ML-r2SCAN+rVV10 gives C28H32Br2CuN8O2 [P-1] a mean electron effective mass of 25.7 m_e.
ML-r2SCAN+rVV10 predicts that Cs2Np2PaBe2S8 [P-1] has a mean electron effective mass of 3.9 m_e.
ML-DFT-r2SCAN predicts that Hg3ZnTiWO9 [P-1] has a mean electron effective mass of 0.58 m_e.
ML-r2SCAN+rVV10 gives BaThTl2SeS3 [Amm2] a mean electron effective mass of 0.66 m_e.
ML-r2SCAN+rVV10 predicts that Sr3SnS4 [I4/mmm] has a mean electron effective mass of 0.217 m_e.
ML-DFT-r2SCAN predicts that CaNb6O16 [C2/c] has a mean electron effective mass of 1.51 m_e.
ML-r2SCAN+U predicts that VOF [P21] has a mean electron effective mass of 5.7 m_e.
ML-r2SCAN+rVV10 gives GdScCCl2 [P21] a mean electron effective mass of 0.91 m_e.